Machine-learning estimates, not calculations

| Compound | Space group | System | Method | Migration barrier [eV] |
|---|---|---|---|---|
| LaAlO3 | R-3c | H migration by the interstitial mechanism, rhombohedral, charge +1 | ML-predicted r2SCAN | 0.49 |